Properties predicted by machine learning for real and hypothetical materials (not first-principles results).

We ran ML-DFT-r2SCAN on NaVO3 (C2/c) and found that its total integrated IR intensity is 3453 km/mol.